At the ML-r2SCAN+rVV10 level, Rb5AgO2S (P4/mmm) shows a shear elastic modulus of 10.5 GPa. According to ML-r²SCAN, crystalline W₃TiAl₄ on top of amorphous hafnium oxide, interfacial oxygen 7 nm⁻² (remark: a learned potential made the glass) has a rigid work of separation of 3.00 J m⁻². According to ML-r2SCAN with HSE06 band edges, a Ni dopant on a Bi site in BiMgVO₅ (No. 14) (growth conditions giving the lowest defect formation energy) (remark: further charges may be stable) has a formation energy (EF = Eg/2) of 1.51 eV. At the ML-r2SCAN+rVV10 with HSE06 band edges level, ruthenium(101̄0)/1L tungsten disulfide (remark: this method failed a lab check) shows an electron injection barrier of 0.87 eV.